Compound; Symmetry; Functional; Ionization potential [eV]
(110)-oriented YTaF8 surface; Pm-3m; ML-r2SCAN+rVV10; 10.3